Values estimated by a neural network:

When Hf2GaGeRh4 in P3m1 is calculated with ML-DFT-PBEsol, the phonon-limited resistivity at 300 K is 65 μΩ cm.

We ran ML-DFT (r2SCAN) on GePd2Ca in I-4m2 and found that its phonon-limited resistivity at 300 K is 24.2 μΩ cm.

When Fe14Sr5B10 in Fmmm is calculated with ML-DFT-PBEsol, the phonon-limited resistivity at 300 K is 72 μΩ cm.

When Ga2Ir in Cmcm is calculated with ML-PBEsol with spin–orbit coupling, the phonon-limited resistivity at 300 K is 23.9 μΩ cm.

We ran ML-DFT (r2SCAN) on NdCaAl in Pnma and found that its phonon-limited resistivity at 300 K is 123 μΩ cm.

We ran ML-DFT (r2SCAN) on VTiNiS4 in Imma and found that its phonon-limited resistivity at 300 K is 102 μΩ cm.

We ran ML-PBEsol with spin–orbit coupling on CrY in C2/m and found that its phonon-limited resistivity at 300 K is 123 μΩ cm.

When ordered Sr1.5Ca1.5Zn2Cu in Pmm2 is calculated with ML-DFT (r2SCAN), the phonon-limited resistivity at 300 K is 30.5 μΩ cm.

We ran ML-DFT (r2SCAN) on Ni9Ge in Amm2 and found that its phonon-limited resistivity at 300 K is 9.4 μΩ cm.

We ran ML-DFT (r2SCAN) on Ni2Zn5Pd5 in C2/m and found that its phonon-limited resistivity at 300 K is 6.9 μΩ cm.

When Y8Cu2S in C2/m is calculated with ML-DFT (r2SCAN), the phonon-limited resistivity at 300 K is 136 μΩ cm.

We ran ML-DFT (r2SCAN) on Pt12Sn6InY4Ca in Cc and found that its phonon-limited resistivity at 300 K is 58 μΩ cm.

When Ga8Ir3La3 in Immm is calculated with ML-DFT (r2SCAN), the phonon-limited resistivity at 300 K is 90 μΩ cm.

We ran ML-DFT (r2SCAN) on BeCo3B5 in R32 and found that its phonon-limited resistivity at 300 K is 30.4 μΩ cm.

We ran ML-DFT (r2SCAN) on Ga4Zn in I4/mmm and found that its phonon-limited resistivity at 300 K is 9.2 μΩ cm.

When VTiMnS4 in Pm is calculated with ML-DFT (r2SCAN), the phonon-limited resistivity at 300 K is 140 μΩ cm.